Estimated by a model fitted to DFT

Task: estimate the ML-estimated r2SCAN+rVV10 result for an Ac(100)/VP(10-10) junction.
Answer: work of separation 2.37 J/m²

Q: What does ML-estimated r2SCAN+rVV10 give for Im-3m Ta(110) on Pm-3m LaCd(100)?
A: The work of separation is 2.51 J/m².

Task: estimate the ML-estimated r2SCAN+rVV10 result for the MgTiO3(10−14)–Sc(0001) interface (remark: this method failed a lab check: a work of adhesion's change between two substrates).
Answer: work of separation 2.17 J/m²

Q: What does ML-estimated r2SCAN+rVV10 give for a Co3O4(100)/BiOCl(001) junction?
A: The work of separation is 0.74 J/m².

Task: estimate the ML-estimated r2SCAN+rVV10 result for an Ag3Sn(001)/TlF3(010) junction (remark: this method failed a lab check: work of separation).
Answer: work of separation 2.29 J/m²

Q: What does ML-estimated r2SCAN+rVV10 give for P6/mmm NdGa2(10-11) on Cmce Ga(001)?
A: The work of separation is 1.86 J/m².

Q: What does ML-estimated r2SCAN+rVV10 give for an YNi2(111)/BaMg2As2(0001) junction (remark: this method failed a lab check: work of separation)?
A: The work of separation is 2.14 J/m².

Q: What does ML-estimated r2SCAN+rVV10 give for an Au(100)/Mo2B(101) junction?
A: The work of separation is 3.47 J/m².

Task: estimate the ML-estimated r2SCAN+rVV10 result for an Au(110)/cubic SrZrO3(100) junction (remark: this method failed a lab check: work of separation).
Answer: work of separation 1.3 J/m²

Task: estimate the ML-estimated r2SCAN+rVV10 result for an AgI(111)B/ThSe2(001) junction.
Answer: work of separation 0.61 J/m²

Q: What does ML-estimated r2SCAN+rVV10 give for a bcc W(110)/Pt2Ge3(100) junction?
A: The work of separation is 3.83 J/m².

Task: estimate the ML-estimated r2SCAN+rVV10 result for a Ti(0001)/Ba2ZrO4(001) junction (remark: this method failed a lab check: work of separation).
Answer: work of separation 1.5 J/m²

Q: What does ML-estimated r2SCAN+rVV10 give for a tetragonal YSi2(001)/Zr2InN(0001) junction?
A: The work of separation is 3.83 J/m².

Q: What does ML-estimated r2SCAN+rVV10 give for a PtSi(100)/B6P(0001) junction (remark: this method failed a lab check: work of separation)?
A: The work of separation is 3.11 J/m².

Q: What does ML-estimated r2SCAN+rVV10 give for Ccce AuSn4(110) on I41/amd WB(001)?
A: The work of separation is 1.91 J/m².

Q: What does ML-estimated r2SCAN+rVV10 give for I4/mmm Mn3Ga(001) on Fd-3m LiGa(111)?
A: The work of separation is 1.94 J/m².

Q: What does ML-estimated r2SCAN+rVV10 give for a MgGeN2(100)/MgI2(01-11) junction?
A: The work of separation is 0.74 J/m².

Task: estimate the ML-estimated r2SCAN+rVV10 result for Fd-3m Ca2Ta2O7(100) on Fm-3m LiF(100).
Answer: work of separation 0.3 J/m²

Task: estimate the ML-estimated r2SCAN+rVV10 result for P63/mmc Ti3Al(0001) on Cm ScAl3N4(010) [wurtzite (11-20)] (remark: this method failed a lab check: work of separation).
Answer: work of separation 2.57 J/m²

Q: What does ML-estimated r2SCAN+rVV10 give for the VN(001)–Mo(110) interface (remark: this method has passed no lab check, and failed one on pairs that react)?
A: The work of separation is 2.87 J/m².

Task: estimate the ML-estimated r2SCAN+rVV10 result for CuPd(110) on Sn-ended Ti2SnC(0001) (211 MAX structure) (remark: this method has passed no lab check, and failed one on pairs that react).
Answer: work of separation 2.98 J/m²

Q: What does ML-estimated r2SCAN+rVV10 give for a Th2N2Te(103)/Li3Sb(111) junction?
A: The work of separation is 0.8 J/m².

Q: What does ML-estimated r2SCAN+rVV10 give for a SiSe2(110)/RbF(100) junction?
A: The work of separation is 0.16 J/m².

Task: estimate the ML-estimated r2SCAN+rVV10 result for a Ta(100)/CaCd2As2(10-11) junction (remark: this method failed a lab check: work of separation).
Answer: work of separation 2.19 J/m²